Properties predicted by machine learning for possibly hypothetical materials (not calculations).

When the interface of La0.5Bi0.5Al0.75Sc0.25O3 with Y0.5Bi0.5ScO3, (001) orientation, at the in-plane lattice constant of BiScO3 is calculated with an ML model of a dielectric-dependent hybrid with spin–orbit coupling (remark: this method failed a lab check), the VBM of the first layer relative to the second layer is -0.60 eV.
We ran ML-r2SCAN on a neutral O vacancy in CaScO3 (Cmmm) (O-rich) and found that its defect formation enthalpy ΔHf is -0.11 eV.
When cubic BiGaHLaO4 (#216) (temperature: 300) is calculated with ML-r2SCAN, the r2SCAN-BTE orientationally averaged lattice thermal conductivity at 300 K in the isotopically pure limit is 3.11 W m⁻¹ K⁻¹.
We ran ML-r2SCAN on Ti2Si2N (P63/mmc) and found that its formation energy per atom is -0.97 eV/atom.
We ran ML-r²SCAN with hybrid band edges on Ca0.6Si0.4O1.4/MoS2 monolayer (remark: a learned potential made the glass; this method failed a lab check) and found that its conduction-edge offset (insulator relative to the semiconductor) is 3.49 eV.
We ran ML-r²SCAN with hybrid band edges on Al0.9Mg0.1O1.45/Ga2AsP (remark: a learned potential made the glass; this method failed a lab check) and found that its conduction-edge offset (insulator relative to the semiconductor) is 1.82 eV.
When the ZrO2–largely disordered Re3W interface is calculated with ML-r2SCAN (remark: a learned potential made the glass), the work of separation with slabs frozen at the interface geometry is 2.93 J m⁻².
We ran an ML model of the study of adsorption in HSE06+D4 (starting from r²SCAN's structures) on the (1 0 -1) surface plane of monoclinic Al3CuZn2 (#12) and found that its HSE06-D4 adsorption energy of OH is -1.32 eV.
When rhombohedral Al2BaO22Sn7Zr2 (#146) is calculated with ML-HSE06, the estimated E_gap is 4.31 eV.
When the interface between NbB and InAlAs2(001) is calculated with ML-r²SCAN with HSE06 band edges (remark: this method failed a lab check), the electron barrier height is 0.63 eV.
We ran ML-r2SCAN on the (1 1 0) surface plane of tetragonal In5LaY4 (#123) and found that its surface energy per unit area is 0.91 J m⁻².
We ran ML-r²SCAN+rVV10 on amorphous Lu39As9Se46S6 (remark: a learned potential made the glass) and found that its dens. is 7.69 g/cc.
When the ZrO2–In3Ti interface is calculated with ML-r2SCAN (remark: a learned potential made the glass), the work of separation with slabs frozen at the interface geometry is 1.11 J m⁻².
We ran ML-r2SCAN on amorphous Hf81Ni13Ta6 oxide (remark: a learned potential made the glass) and found that its dielectric constant κ (static) is 19.1.
When amorphous AlHfTaLaOx (Al:Hf:Ta:La = 33:31:22:14) is calculated with ML-r²SCAN+rVV10 (remark: a learned potential made the glass), the energy of formation ΔEf is -3.43 eV/atom.
We ran ML-HSE06 on the (3 1 0) surface plane of monoclinic F4Na (#15) (from the bulk band edges) and found that its valence band maximum below the vacuum level is 10.01 eV.
When InAs0.125P0.875/Cd0.75Mg0.25S on GaSb(001) is calculated with ML-HSE06 with spin–orbit coupling (remark: this method failed a lab check), the CBM of the second layer relative to the first layer is 0.25 eV.
When the interface between Li and GaN(000-1) is calculated with ML-r2SCAN, the specific interface energy γi is 0.09 J m⁻².
When an amorphous SiO2/HfO2 gate stack with 75% Al–25% Y oxide dipole layer is calculated with ML-r2SCAN (remark: a learned potential made the glass; this method failed a lab check; the HfO2 is largely crystalline), the ΔVT is -0.021 V.
When tin in hexagonal close-packed cobalt at 600 K is calculated with ML-r2SCAN, the Gibbs energy of GB segregation is -0.56 eV.
When a neutral C vacancy in Cr2GaC (P63/mmc) (C-rich) is calculated with ML-r2SCAN, the defect formation enthalpy ΔHf is 1.36 eV.
When cubic AgBa2Bi5Ni12Sb10 (#225) is calculated with ML-HSE06, the estimated E_gap is 0.00 eV.
When antisite oxygen on the nitrogen sublattice (O_N) in orthorhombic BaGaNO (#29) is calculated with ML-HSE06 (remark: further charges may be stable), the (0/+1) charge transition level above the VBM is 3.01 eV.
When the neutral oxygen vacancy (V_O) in monoclinic Hf3O2S4 (#12) (O-rich) is calculated with ML-r2SCAN, the defect formation enthalpy ΔHf is 6.07 eV.
We ran ML-r2SCAN on Sc2Al6VFe9W2 (P-42m) and found that its plasma energy ħω_p is 1.79 eV.
We ran ML-r2SCAN on tetragonal K8La2Na2O25U6 (#123) and found that its formation energy per atom is -3.04 eV/atom.
When orthorhombic Au3BaGaS4 (#20) is calculated with ML-r2SCAN, the high-frequency dielectric constant ε∞ (r2SCAN) is 6.74.
We ran ML-r²SCAN+rVV10 on orthorhombic Be2HgMg6Te9 (#44) (temperature: 300) and found that its r2SCAN-BTE orientationally averaged lattice thermal conductivity at 300 K in the isotopically pure limit is 3.4 W m⁻¹ K⁻¹.
We ran ML-r2SCAN on orthorhombic Au4Pd8Se3 (#55) and found that its electrical resistivity at 300 K is 58 μΩ·cm.
We ran ML-HSE06 on Bi3PtO7 (C2221) and found that its formation energy per atom is -0.87 eV/atom.
We ran ML-HSE06 with spin–orbit coupling on the interface of GaAs0.9375P0.0625 with AlAs, (110) orientation, at the in-plane lattice constant of InP (remark: this method failed a lab check) and found that its VBM of the first layer relative to the second layer is 0.55 eV.
We ran ML-r²SCAN+rVV10 on monoclinic ZrTe3(001) grown on cubic YSe(100) (remark: this method failed a lab check) and found that its separation work is 1.26 J m⁻².